Surrogate-model predictions for real and hypothetical materials (not calculations):

Within ML-r2SCAN+rVV10, MnCu₃P₂ in C2/c, no. 15 is found to have a DOS at EF of 0.257 per eV per atom.
VGaS₄ in C2/m, no. 12 was studied in ML-r2SCAN+rVV10, where its B/G equals 1.78.
Within ML-r²SCAN, W₂NiAuN in P4/mmm, no. 123 is found to have a largest spin magnetic moment in an atom-centered sphere of 0.27 μ_B.
Within ML-r2SCAN+rVV10, P42/mnm CoGa3(111) on Cmc21 Al4CO4(110) is found to have a shortest distance across the interface of 1.89 Å.
TiV₂Cr₂ in Cmcm, no. 63 was studied in ML-r²SCAN, where its cohesion energy equals 4.16 eV per atom.
Ba₃GeSe in Pnma, no. 62 was studied in ML-r2SCAN and r2SCAN+rVV10, where its ionic part of the relative permittivity equals 12.8.
Within ML-r²SCAN, AlS in R3m, no. 160 is found to have an electronic contribution to the polarizability of 6.57 Å³ per formula unit.
Within ML-r²SCAN, AuGeCdGa₃ in Cm, no. 8 is found to have a maximum ρλ over the transport axes of 24.3 ×10⁻¹⁶ Ω m².